{"formula": "SrTiO₃/BiScO₃ grown on PbTiO₃(001)", "xc": "an ML model of a dielectric-dependent hybrid+SOC", "remark": "this method failed a lab check", "hole barrier from the first layer into the second [eV]": -0.67}